About these data: all values are estimated by a machine-learned model of the named method and are neither calculated nor measured. Some random noise has been added.

The table lists the estimated DFT-HSE06 neutral-state binding energy for the vanadium adatom adjacent to the bromine-on-Se substitution in monolayer MoSe2 as 2.27 eV.
Applied to the Va_{Mo}–Auᵢ center in 2H-MoS₂ (P6₃/mmc), estimated DFT-HSE06 gives the pairing energy (neutral defects, positive if bound) as 2.43 eV.
For the binding energy (cost of moving the two defects far apart, all species neutral) for the calcium-on-Mo substitution with the tellurium-on-Se substitution as its nearest neighbour in monolayer MoSe2, the estimated DFT-HSE06 value is 0.1 eV.
The estimated DFT-HSE06 functional places the binding energy (positive if they attract) (between neutral defects) for B on Ge's site next to Co on Ge's site in rutile GeO2 (P42/mnm) at about 0.84 eV.
Within estimated DFT-HSE06, the binding energy (positive if they attract) (between neutral defects) for the complex formed by Cd replacing B and Co replacing B in cubic boron arsenide comes to 0.4 eV.
For Re incorporated on the Zn sublattice adjacent to Ag at an interstitial site in B4 zinc monoxide, we find the estimated DFT-HSE06 binding energy (positive if they attract) (between neutral defects) to be 0.7 eV.
For the E_b for neutral pair from neutral constituents (positive means attraction) of Ru(Ge)–F(O) in rutile germanium dioxide (P4₂/mnm, No. 136), estimated DFT-HSE06 yields about 3.1 eV.
The estimated DFT-HSE06 number for the binding energy (positive if they attract) (between neutral defects) of the vacancy-Ru pair (V_B–Ru_B) in BN (F4̄3m) is about 2.9 eV.
The estimated DFT-HSE06 value of the Eb (neutral pair from neutral constituents, energy released on pairing) for interstitial H next to interstitial Mn in monoclinic ZrO2 (P21/c) is 1.0 eV.
